# Output of a DFT surrogate for real and hypothetical materials (not simulated directly)

## YPd15Sn4 [P4/mmm]
ML-r2SCAN results
plasma energy ħω_p: 2.39 eV

## orthorhombic Ir$_2$BiAg$_5$SeF$_{14}$ [#63]
ML-HSE06 results
estimated VBM–CBM gap: 2.03 eV

## Y2ZnSe4 [Cmcm], neutral Se vacancy, Se-rich
ML-r²SCAN+rVV10 results
energy of formation: 3.84 eV

## a-Nb$_{0.7}$Sr$_{0.3}$O$_{2.05}$ on GaN
ML-r²SCAN with hybrid band edges results
remark: a learned potential made the glass; this method failed a lab check
conduction-band edge of Nb$_{0.7}$Sr$_{0.3}$O$_{2.05}$ above that of GaN: 1.28 eV